Surrogate-model predictions for real and hypothetical materials

Calculations on RaLa2ZnS5(101) surface in I4/mcm (from the bulk band edges) with ML-HSE06 yield an ionisation energy of 5.95 eV.
With ML-r²SCAN, we obtain for Sr2S(AsO4)2(201) surface in C2/m (from the bulk band edges) an ionisation energy of 6.78 eV.
Calculations on InSiTe3(10-11) surface in P-31m (from the bulk band edges) with ML-HSE06 yield an ionisation energy of 5.58 eV.
With ML-HSE06, we obtain for CdZnO2(10-1) surface in P21 (from the bulk band edges) an ionisation energy of 6.44 eV.